Machine-learning estimates, not calculations

Task: estimate the estimated r²SCAN+rVV10 result for PtSn2(110) grown on InF3(10-14) (remark: this method failed a lab check: work of separation).
Answer: work of separation (WoS) 0.74 J m⁻²

Q: What does estimated r²SCAN+rVV10 give for AuSn(10-11) grown on BaMoO3(100)?
A: The work of separation (WoS) is 1.19 J m⁻².

Task: estimate the estimated r²SCAN+rVV10 result for orthorhombic SrZrO3(001) grown on RuSi(110).
Answer: work of separation (WoS) 1.68 J m⁻²

Q: What does estimated r²SCAN+rVV10 give for Pt2Si(112) grown on tetragonal BaTiO3(100) (remark: this method failed a lab check: work of separation)?
A: The work of separation (WoS) is 1.31 J m⁻².

Q: What does estimated r²SCAN+rVV10 give for PdAs2(110) grown on CuAlTe2(110) (remark: this method failed a lab check: work of separation)?
A: The work of separation (WoS) is 1.15 J m⁻².

Task: estimate the estimated r²SCAN+rVV10 result for HoMg(100) grown on BaZnF4(110) (remark: this method failed a lab check: work of separation).
Answer: work of separation (WoS) 2.78 J m⁻²

Task: estimate the estimated r²SCAN+rVV10 result for NbAs2(001) grown on Zr3Al3C5(0001).
Answer: work of separation (WoS) 2.6 J m⁻²

Task: estimate the estimated r²SCAN+rVV10 result for Pm-3m VIr3(111) on P63/mmc Er(10-10).
Answer: work of separation (WoS) 4.25 J m⁻²

Task: estimate the estimated r²SCAN+rVV10 result for TaN(10-10) (P-6m2) grown on NiS(11-20).
Answer: work of separation (WoS) 0.87 J m⁻²

Task: estimate the estimated r²SCAN+rVV10 result for Ni2Ge(101) grown on SrAl4O7(100) (remark: this method failed a lab check: work of separation).
Answer: work of separation (WoS) 0.74 J m⁻²

Task: estimate the estimated r²SCAN+rVV10 result for HfMo2(111) grown on MnPS3(001) (remark: this method failed a lab check: work of separation).
Answer: work of separation (WoS) 2.75 J m⁻²

Task: estimate the estimated r²SCAN+rVV10 result for MoC(10-10) grown on SrSnO3(010) (remark: this method failed a lab check: work of separation).
Answer: work of separation (WoS) 2.18 J m⁻²